ML estimates for materials that may not exist (not calculations).

## glassy HfO2/ZrO2-doped SiO2 (13 mol% HfO2 and 5 mol% ZrO2)
ML-r2SCAN with HSE06's shift results
remark: a learned potential made the glass; this method failed a lab check
predicted Tauc gap energy ET: 6.2 eV

## glassy In25Te75
ML-r2SCAN with HSE06's shift results
remark: a learned potential made the glass; this method failed a lab check
predicted Tauc gap energy ET: 0.8 eV

## amorphous Sb60Cr5S27Se8
ML-r2SCAN with HSE06's shift results
remark: a learned potential made the glass; this method failed a lab check
predicted Tauc gap energy ET: 0.5 eV

## amorphous Ti20Se46S34
ML-r2SCAN with HSE06's shift results
remark: a learned potential made the glass; this method failed a lab check
predicted Tauc gap energy ET: 1.5 eV

## glassy Se44Ge36S13Si7
ML-r2SCAN with HSE06's shift results
remark: a learned potential made the glass; this method failed a lab check
predicted Tauc gap energy ET: 1.3 eV

## glassy Al2O3-B2O3-SiO2 (molar ratio 52.9:43.1:3.9)
ML-r2SCAN with HSE06's shift results
remark: a learned potential made the glass; this method failed a lab check
predicted Tauc gap energy ET: 6.6 eV

## glassy ZnO-GeO2-La2O3-Nb2O5 (molar ratio 42.7:35.4:16.5:5.5)
ML-r2SCAN with HSE06's shift results
remark: a learned potential made the glass; this method failed a lab check
predicted Tauc gap energy ET: 4.4 eV

## amorphous Nb54Si40Bi6 oxide
ML-r2SCAN with HSE06's shift results
remark: a learned potential made the glass; this method failed a lab check
predicted Tauc gap energy ET: 4.4 eV

## amorphous Al71Ir24Ti5 oxide
ML-r2SCAN with HSE06's shift results
remark: a learned potential made the glass; this method failed a lab check
predicted Tauc gap energy ET: 4.1 eV

## glassy B2O3-WO3-GeO2 (molar ratio 44.9:30.4:24.6)
ML-r2SCAN with HSE06's shift results
remark: a learned potential made the glass; this method failed a lab check
predicted Tauc gap energy ET: 4.7 eV

## glassy Ge41S41In18
ML-r2SCAN with HSE06's shift results
remark: a learned potential made the glass; this method failed a lab check
predicted Tauc gap energy ET: 0.6 eV

## glassy Se73Sb15As7P5
ML-r2SCAN with HSE06's shift results
remark: a learned potential made the glass; this method failed a lab check
predicted Tauc gap energy ET: 1.3 eV